# Surrogate-model predictions for real and hypothetical materials

Ti2Co [Cmcm], (001) surface
functional: ML-GGA-PBEsol
work function: 4.23 eV

orthorhombic RuGe [#62], (0 1 1) facet
functional: ML-BEEF-vdW, on RPBE's structures
H adsorption energy (BEEF-vdW): -0.30 eV

P63/mmc Ru(10-10) on P42/mnm SnSe2(100), fit 2
functional: ML-r2SCAN+rVV10 with HSE06 band edges
remark: this method failed a lab check
electron injection barrier: -0.14 eV

glassy Sc2O3–Bi2O3 (75 mol% Sc2O3, 25 mol% Bi2O3)
functional: ML-r2SCAN+rVV10
remark: a learned potential made the glass
per-atom formation energy: -3.14 eV/atom